Estimates from a network trained on simulations for real and hypothetical materials (not calculations)

Calculations on a film of NbCrN on GaN(10-10) with ML-r2SCAN yield a specific interfacial energy of 0.5 J/m^2.
Calculations on hydrazinium pentazolate [P21/c, #14] with ML-r2SCAN+rVV10 yield an electron effective mass of 5 m0.
With ML-r2SCAN, we obtain for amorphous SiO2/HfO2 with a mixed-oxide dipole layer (75% Li, 25% Ce) (remark: a learned potential made the glass; this method failed a lab check; the HfO2 is largely crystalline) a Vt shift of -0.84 V.
With ML-r2SCAN+U, we obtain for MnInF6 [P-1] (remark: without LO-TO splitting) a highest optical phonon frequency at Γ of 618 cm⁻¹.
With ML-r2SCAN+rVV10 with HSE06 band edges, we obtain for a film of Ta2N(10-10) [P-31m] on RbAgO(100) [Cmcm] (remark: this method failed a lab check) an electron Schottky barrier of 0.5 eV.
Calculations on 1L α-In2Se3 (octahedral In down) supported on VN(100) with ML-r2SCAN+rVV10 yield a Wad (unrelaxed) of 0.8 J/m^2.
With ML-HSE06 with spin–orbit coupling, we obtain for a Hg0.625Zn0.375S0.8125Te0.1875/Zn0.0625Cd0.9375S heterostructure grown on Zn0.0625Cd0.9375S(001) (remark: this method failed a lab check) a CBO (Zn0.0625Cd0.9375S relative to Hg0.625Zn0.375S0.8125Te0.1875) of 0.5 eV.
With ML-r2SCAN, we obtain for the (100) surface of Ba3Ti2O7 [Fmm2] a VBM depth below vacuum of 3.3 eV.